Neural-network predictions for possibly hypothetical materials

K3NaZn2Sn2 (Pm, monoclinic) was studied in ML-r2SCAN, where its estimated direct band gap with SOC equals 0.60 eV.
Within ML-r²SCAN+rVV10, SrSn2Se3 (Im-3, cubic) is found to have an estimated direct band gap with SOC of 0.71 eV.
Rb2TaO3F (I4mm) was studied in ML-HSE06, where its estimated direct band gap with SOC equals 4.47 eV.
K3Sr2AsO6 (C2/m, monoclinic) was studied in ML-HSE06, where its estimated direct band gap with SOC equals 3.78 eV.
Tl2HfTe3O12 (R-3m, rhombohedral) was studied in ML-r2SCAN, where its estimated direct band gap with SOC equals 2.94 eV.
Tl2Se3 (Imm2, orthorhombic) was studied in ML-HSE06, where its estimated direct band gap with SOC equals 0.75 eV.
RbAuS2 (P4/mbm, tetragonal) was studied in ML-r²SCAN+rVV10, where its estimated direct band gap with SOC equals 1.61 eV.
BiGaWO6 (R-3m) was studied in ML-HSE06, where its estimated direct band gap with SOC equals 2.50 eV.
CsK2P (Fm-3m, cubic) was studied in ML-HSE06, where its estimated direct band gap with SOC equals 1.73 eV.
Within ML-HSE06, NH4YbBr3 (R3, rhombohedral) is found to have an estimated direct band gap with SOC of 1.98 eV.
Within ML-r²SCAN+rVV10, YScNi2Bi2 (Pm, monoclinic) is found to have an estimated direct band gap with SOC of 0.39 eV.
RbIBr (I4/mmm, tetragonal) was studied in ML-HSE06, where its estimated direct band gap with SOC equals 2.61 eV.
K2Pb2US6 (C2/m, monoclinic) was studied in ML-r²SCAN+rVV10, where its estimated direct band gap with SOC equals 0.92 eV.
Na4(SO4)Te (C2) was studied in ML-HSE06, where its estimated direct band gap with SOC equals 3.52 eV.
Within ML-HSE06, K2TiBr2I4 (I4/mmm, tetragonal) is found to have an estimated direct band gap with SOC of 1.70 eV.
Within ML-GW (G0W0 from r²SCAN), CsYF4 (P2_1, monoclinic) is found to have an estimated direct band gap with SOC of 9.07 eV.
SrTe3S6 (Cmc21) was studied in ML-HSE06, where its estimated direct band gap with SOC equals 1.09 eV.
Within ML-HSE06, CsScPb2F8 (I4/m, tetragonal) is found to have an estimated direct band gap with SOC of 5.62 eV.
NbTe4Cl6 (P-1, triclinic) was studied in ML-r²SCAN+rVV10, where its estimated direct band gap with SOC equals 0.81 eV.
Cd4S3Se (R3m, rhombohedral) was studied in ML-r²SCAN+rVV10, where its estimated direct band gap with SOC equals 1.15 eV.
AgPaCl6 (P21/c) was studied in ML-r²SCAN+rVV10, where its estimated direct band gap with SOC equals 1.56 eV.
Within ML-r2SCAN, Rb2VOF5 (I4mm, tetragonal) is found to have an estimated direct band gap with SOC of 3.20 eV.
SnP3As (Cc, monoclinic) was studied in ML-HSE06, where its estimated direct band gap with SOC equals 1.25 eV.
TlI3 (C2/c, monoclinic) was studied in ML-HSE06, where its estimated direct band gap with SOC equals 1.91 eV.
TlBiAl2O6 (Imm2) was studied in ML-HSE06, where its estimated direct band gap with SOC equals 3.23 eV.
Within ML-HSE06, AgGa(SeO4)2 (C2/m, monoclinic) is found to have an estimated direct band gap with SOC of 3.32 eV.
Within ML-HSE06, RbTlTeO4 (Cm, monoclinic) is found to have an estimated direct band gap with SOC of 4.19 eV.
Within ML-GW (G0W0 from HSE06), CsCa4As3 (P4/mmm) is found to have an estimated direct band gap with SOC of 2.64 eV.
Gd3H3SeS2O3 (P-1, triclinic) was studied in ML-HSE06, where its estimated direct band gap with SOC equals 3.49 eV.
HfO(SeO4) (C2/c, monoclinic) was studied in ML-HSE06, where its estimated direct band gap with SOC equals 4.82 eV.
Within ML-HSE06, Li2AcScTe4 (Ima2, orthorhombic) is found to have an estimated direct band gap with SOC of 1.39 eV.
Within ML-HSE06, Sr3CaMg4Ge4 (Fm-3m, cubic) is found to have an estimated direct band gap with SOC of 0.33 eV.